Estimates for ideal, clean interfaces

Crystal	Theory	Remark	W_sep [J/m2]
NdSe(100) (Fm-3m) covered by Nb4N5(100) (I4/m)	ML-predicted r²SCAN+rVV10	-	1.9
Sc2Te3(001) (Fddd) covered by ScAlN2(010) (Pmc21) [wurtzite (10-10)]	ML-predicted r²SCAN+rVV10	-	1.2
SrHg(111) (Pm-3m) covered by Sn(110) (I41/amd)	ML-predicted r²SCAN+rVV10	-	1.6
LaRh(010) (Cmcm) covered by YB4(100) (P4/mbm)	ML-predicted r²SCAN+rVV10	-	1.7
Cmce CoGe2(110) on Pnma SrZrO3(010)	ML-predicted r²SCAN+rVV10	this method failed a lab check: work of separation	1.5
OsAs2(010) (Pnnm) covered by Pt3Si(11-1) (C2/m)	ML-predicted r²SCAN+rVV10	this method failed a lab check: work of separation	2.5
YSi2(103) (I41/amd) covered by Cr3C2(001) (Pnma)	ML-predicted r²SCAN+rVV10	-	3.5
TiGa3(101) (I4/mmm) covered by TiH2(112) (I4/mmm)	ML-predicted r²SCAN+rVV10	-	2.2
RbTbSe2(0001) (R-3m) covered by TaSi2(0001) (P6422)	ML-predicted r²SCAN+rVV10	this method failed a lab check: work of separation	0.4
Na2HgO2(001) (I4/mmm) covered by BaI2(100) (Pnma)	ML-predicted r²SCAN+rVV10	-	0.2
Fd-3m ZrW2(110) on Fm-3m LiI(110)	ML-predicted r²SCAN+rVV10	this method failed a lab check: work of separation	1
CaBr2(010) (Pnnm) covered by NbO(100) (Pm-3m)	ML-predicted r²SCAN+rVV10	this method failed a lab check: work of separation	0.9
CdAs2O6(10-11) (P-31m) covered by Zn(0001) (P63/mmc)	ML-predicted r²SCAN+rVV10	this method failed a lab check: work of separation	1
6H SiC(0001)A covered by Fe(110) (Im-3m)	ML-predicted r²SCAN+rVV10	this method failed a lab check: work of separation	3.1
Al3Sc(111)/anti-CdI2-type Nb2C(01−12) interface	ML-predicted r²SCAN+rVV10	this method has passed no lab check, and failed one on pairs that react	2.9
Pm-3m Ni3Si(110) on Fd-3m MgCu2(111)	ML-predicted r²SCAN+rVV10	-	3.7
P41212 Ti5Si4(001) on Fm-3m NbN(100)	ML-predicted r²SCAN+rVV10	-	2.3
Ti5Se4(100) (I4/m) covered by Ta2Se(001) (P4/nmm)	ML-predicted r²SCAN+rVV10	-	0.5
BaWO4(001) (I41/a) covered by Cu2ZnSnSe4(100) (I-4)	ML-predicted r²SCAN+rVV10	-	0.3
CuCl(100) (F-43m) covered by Zr2Se(100) (Pnnm)	ML-predicted r²SCAN+rVV10	this method failed a lab check: work of separation	1.3
Fm-3m LiBr(110) on P4mm PbTiO3(100)	ML-predicted r²SCAN+rVV10	-	0.7
Fm-3m ScS(100) on I4/mcm Nb5Si3(100)	ML-predicted r²SCAN+rVV10	-	1.9
P63/mmc Mg(0001) on P4/mmm TiAlN2(001) [rock salt (100)]	ML-predicted r²SCAN+rVV10	-	1.4
VRh3(100) (Pm-3m) covered by BaNb7O9(001) (P4/mmm)	ML-predicted r²SCAN+rVV10	-	2.1
R-3m YOF(0001) on Pc Ag2ZnSiS4(010)	ML-predicted r²SCAN+rVV10	-	0.5
ScAuSn(100) (F-43m) covered by Cu(100) (Fm-3m)	ML-predicted r²SCAN+rVV10	this method failed a lab check: work of separation	2.3
BaTi2O5(10-1) (C2) covered by Ca(110) (Fm-3m)	ML-predicted r²SCAN+rVV10	this method failed a lab check: work of separation	2.3
Y3Ge5(001) (Fdd2) covered by IrGe(001) (Pnma)	ML-predicted r²SCAN+rVV10	-	2.4
Fm-3m CaO(100) on P2/c InTaO4(010)	ML-predicted r²SCAN+rVV10	-	0.9
Fm-3m HfB12(110) on P-3m1 TiS2(0001)	ML-predicted r²SCAN+rVV10	this method failed a lab check: work of separation	1.8
Fm-3m BaF2(110) on R-3m KHoS2(10-14)	ML-predicted r²SCAN+rVV10	-	0.7
RbPrSe2(0001) (R-3m) covered by Ni2In3(10-10) (P-3m1)	ML-predicted r²SCAN+rVV10	this method failed a lab check: work of separation	0.5